Output of a DFT surrogate (not first-principles results):

Q: What does ML-HSE06 hybrid DFT give for P vacancy in Sr5Ge2P6 (space group C2/c) (remark: further charges may be stable)?
A: The transition level ε(0/+) measured from the VBM is 1.05 eV.

Task: estimate the ML-r²SCAN with HSE06 band edges result for Cl_O in TiMgO3 (space group R-3, rhombohedral) (remark: further charges may be stable).
Answer: transition level ε(0/+) measured from the VBM 4.17 eV